Machine-learning estimates, not calculations

As2SO6(001) with a TiO2(100) (P4_2/mnm) overlayer was studied in ML-estimated r2SCAN+rVV10, where its interfacial work of separation equals 0.45 J/m^2.
Within ML-estimated r2SCAN+rVV10, Zr2Se(110) with a Hf3Si2(100) overlayer is found to have an interfacial work of separation of 3.98 J/m^2.
Im-3m Cs(100) on P-4m2 InGaSb2(100) [zincblende (110)] was studied in ML-estimated r2SCAN+rVV10 (remark: this method failed a lab check: work of separation), where its interfacial work of separation equals 0.91 J/m^2.
Within ML-estimated r2SCAN+rVV10, FeAl6(111) with a FePt(101) overlayer is found to have an interfacial work of separation of 3.59 J/m^2.
P-31m Ta2N(10-10) on I4/mmm WSi2(001) was studied in ML-estimated r2SCAN+rVV10, where its interfacial work of separation equals 4.19 J/m^2.
Y4C5(010) with a Hf3Al3C5(0001) overlayer was studied in ML-estimated r2SCAN+rVV10, where its interfacial work of separation equals 2.71 J/m^2.
Mo3Te4(10-11) with a Ni3Sn4(100) overlayer was studied in ML-estimated r2SCAN+rVV10, where its interfacial work of separation equals 1.47 J/m^2.
Within ML-estimated r2SCAN+rVV10, TiO2(101) (I4_1/amd) with a hexagonal GaN(11-20) overlayer is found to have an interfacial work of separation of 0.86 J/m^2.
I4/mcm TiSb2(101) on Pnma Cr3C2(001) was studied in ML-estimated r2SCAN+rVV10, where its interfacial work of separation equals 3.18 J/m^2.
I4/mcm CsN3(100) on R-3m NaLuS2(0001) was studied in ML-estimated r2SCAN+rVV10, where its interfacial work of separation equals 0.6 J/m^2.
Within ML-estimated r2SCAN+rVV10, LaPb3(110) with an In(110) overlayer is found to have an interfacial work of separation of 1.24 J/m^2.
Within ML-estimated r2SCAN+rVV10, Fm-3m PtSn2(111) on P63/mmc Zr2N2S(0001) (remark: this method failed a lab check: work of separation) is found to have an interfacial work of separation of 0.72 J/m^2.
Within ML-estimated r2SCAN+rVV10, the LaScO3(001) (orthorhombic perovskite structure)–Cd(0001) interface (remark: this method failed a lab check: a work of adhesion's change between two substrates) is found to have an interfacial work of separation of 0.61 J/m^2.
Within ML-estimated r2SCAN+rVV10, Fe(100) with a NiAs(10-10) overlayer is found to have an interfacial work of separation of 2.83 J/m^2.
TiO2(101) (I4_1/amd) with a LaRh(111) overlayer was studied in ML-estimated r2SCAN+rVV10 (remark: this method failed a lab check: work of separation), where its interfacial work of separation equals 1.57 J/m^2.
In2O3(100) with a Cs2ZrCl6(100) overlayer was studied in ML-estimated r2SCAN+rVV10, where its interfacial work of separation equals 0.44 J/m^2.
YB12(100) with a VRh3(100) overlayer was studied in ML-estimated r2SCAN+rVV10, where its interfacial work of separation equals 6.13 J/m^2.
Within ML-estimated r2SCAN+rVV10, PtSi(011) with a Ti3Al(20-21) overlayer is found to have an interfacial work of separation of 3.53 J/m^2.
BiTaO4(010) with a TiAl(101) overlayer was studied in ML-estimated r2SCAN+rVV10 (remark: this method failed a lab check: work of separation), where its interfacial work of separation equals 1.42 J/m^2.
Sc(0001) on Ta-ended TaN(10−11) (tungsten carbide structure) was studied in ML-estimated r2SCAN+rVV10 (remark: this method has passed no lab check, and failed one on pairs that react), where its interfacial work of separation equals 3.71 J/m^2.
Within ML-estimated r2SCAN+rVV10, NdPt2(100) with a RuB2(110) overlayer is found to have an interfacial work of separation of 3.25 J/m^2.
Within ML-estimated r2SCAN+rVV10, PtO2(010) with an IrO2(110) overlayer (remark: this method failed a lab check: work of separation) is found to have an interfacial work of separation of 1.26 J/m^2.
Within ML-estimated r2SCAN+rVV10, Aea2 Si2CN4(100) on P21/c La2SiO5(010) is found to have an interfacial work of separation of 1.53 J/m^2.
TaN(10-10) (P-6m2) with a Ta3B2(100) overlayer was studied in ML-estimated r2SCAN+rVV10, where its interfacial work of separation equals 3.48 J/m^2.
Within ML-estimated r2SCAN+rVV10, Fm-3m Ag(111) on F-43m BN(100) (remark: this method failed a lab check: work of separation) is found to have an interfacial work of separation of 1.1 J/m^2.
Ca2Si(100) with a RbPrSe2(10-14) overlayer was studied in ML-estimated r2SCAN+rVV10, where its interfacial work of separation equals 0.89 J/m^2.
P63/mmc Ta2AlC(0001) on Fm-3m CaF2(110) was studied in ML-estimated r2SCAN+rVV10 (remark: this method failed a lab check: work of separation), where its interfacial work of separation equals 0.82 J/m^2.
Within ML-estimated r2SCAN+rVV10, PdHg(111) with a Pd3S(110) overlayer is found to have an interfacial work of separation of 2.71 J/m^2.
Within ML-estimated r2SCAN+rVV10, PbZrO3(011) with an Ag(111) overlayer (remark: this method failed a lab check: work of separation) is found to have an interfacial work of separation of 0.66 J/m^2.
Within ML-estimated r2SCAN+rVV10, ScTaO4(010) with a HoRh(110) overlayer (remark: this method failed a lab check: work of separation) is found to have an interfacial work of separation of 1.66 J/m^2.
NbGe2(0001) with a SrTl(111) overlayer was studied in ML-estimated r2SCAN+rVV10, where its interfacial work of separation equals 1.78 J/m^2.
Within ML-estimated r2SCAN+rVV10, Ti2GaC(0001) with a Ta6S(10-1) overlayer is found to have an interfacial work of separation of 4.02 J/m^2.